Machine-learning estimates, not calculations

1. baddeleyite-type HfO2, Nb on the Hf site neighboring Ti on the Hf site (Nb_Hf–Ti_Hf): ML-HSE06 pair binding energy (> 0 is attractive) for Nb_Hf⁻ + Ti_Hf⁻ → (Nb_Hf–Ti_Hf)²⁻ -0.17 eV
2. Si, substitutional Au impurity neighboring a substitutional Pd impurity (Au_Si–Pd_Si): surrogate HSE06 (remark: shallow levels aren't counted) transition level ε(0/−) measured from the VBM 0.6 eV
3. low quartz (SiO2), Fe on the Si site neighboring the O vacancy (Fe_Si–V_O): ML-predicted HSE06 (remark: shallow levels aren't counted) transition level ε(2+/+) measured from the VBM 0.07 eV
4. CuAu-type In0.5Ga0.5As, La on the Ga site neighboring Si on the In site (La_Ga–Si_In), ordered arrangement of the alloy atoms: estimated HSE06 pair binding energy (> 0 is attractive) for E_F at the CBM 0.23 eV
5. zinc-blende Si0.5Ge0.5, F on the Si site neighboring an interstitial C atom (F_Si–C_i), ordered arrangement of the alloy atoms: ML-estimated HSE06 pair binding energy (> 0 is attractive) for neutral pair from neutral constituents 2.82 eV
6. tetragonal ZrO2 (P4_2/nmc, #137), Sb_i diffusion, +1 charge state: estimated HSE06 migration barrier 1.27 eV
7. 2H-WS2 (P6_3/mmc, #194), Cl on the S site neighboring the S vacancy (Cl_S–V_S): ML-predicted HSE06 pair binding energy (> 0 is attractive) for Cl_S⁰ + V_S⁻ → (Cl_S–V_S)⁻ 0.5 eV
8. ZnO, N–vacancy pair moving on the O sublattice, -1 charge state: ML-estimated r2SCAN migration barrier 2.71 eV
9. GaN, Mg on the Ga site neighboring Sr on the Ga site (Mg_Ga–Sr_Ga): ML-predicted HSE06 pair binding energy (> 0 is attractive) for Mg_Ga⁻ + Sr_Ga⁻ → (Mg_Ga–Sr_Ga)²⁻ -0.45 eV
10. bixbyite Sc2O3 (Ia-3, #206), N_i diffusion, -1 charge state: surrogate HSE06 migration barrier 1.68 eV
11. fluorite-type CoSi2 (Fm-3m, #225), Ag–vacancy pair moving on the Si sublattice: ML-estimated r2SCAN migration barrier 1.88 eV
12. GaSb (F-43m), Mn migration by the vacancy mechanism, zinc-blende, on Ga's site, paired with a vacancy of Ga, charge -2: ML-r2SCAN migration barrier 1.62 eV
13. BN (F-43m), Cd on B's site next to interstitial Cl: ML-HSE06 pair binding energy (> 0 is attractive) for Cd_B⁻ + Cl_i⁰ → (Cd_B–Cl_i)⁻ 0.82 eV
14. rhombohedral YOF (R-3m, #166), N_i diffusion, -1 charge state: estimated r2SCAN migration barrier 1.49 eV
15. Ge, Y_i diffusion, +3 charge state: ML-r2SCAN migration barrier 1.33 eV
16. β-Si3N4, Hf on the Si site neighboring the Si vacancy (Hf_Si–V_Si): surrogate HSE06 (remark: shallow levels aren't counted) transition level ε(3−/4−) measured from the VBM 3.27 eV
17. Cu2O (Pn-3m), Sb on Cu's site next to interstitial Na: ML-predicted HSE06 (remark: shallow levels aren't counted) transition level ε(2+/+) measured from the VBM 0.63 eV
18. zinc-blende BAs, As vacancy neighboring an interstitial Li atom (V_As–Li_i): ML-HSE06 pair binding energy (> 0 is attractive) for V_As⁻ + Li_i⁺ → (V_As–Li_i)⁰ 1.72 eV
19. ZnSe, As_i diffusion, +3 charge state: ML-predicted r2SCAN migration barrier 1.04 eV
20. monoclinic InGaZnO4 (P2/m, #10), La on the Ga site neighboring Y on the Zn site (La_Ga–Y_Zn), ordered arrangement of the alloy atoms: surrogate HSE06 pair binding energy (> 0 is attractive) for E_F at midgap 0.12 eV
21. zinc-blende GaAs (F-43m), Mg on Ga's site next to Sr on Ga's site: estimated HSE06 pair binding energy (> 0 is attractive) for Mg_Ga⁻ + Sr_Ga⁰ → (Mg_Ga–Sr_Ga)⁻ 0.13 eV
22. monoclinic Ga2O3, Li on the Ga site neighboring Sc on the Ga site (Li_Ga–Sc_Ga): ML-HSE06 pair binding energy (> 0 is attractive) for neutral pair from neutral constituents 0.18 eV
23. α-Al2O3 (R-3c, #167), Be on the Al site neighboring F on the O site (Be_Al–F_O): ML-predicted HSE06 pair binding energy (> 0 is attractive) for Be_Al⁻ + F_O⁺ → (Be_Al–F_O)⁰ 1.02 eV
24. orthorhombic Si2N2O (Cmc2_1, #36), In on the Si site neighboring Ni on the Si site (In_Si–Ni_Si): ML-predicted HSE06 pair binding energy (> 0 is attractive) for E_F at midgap -0.67 eV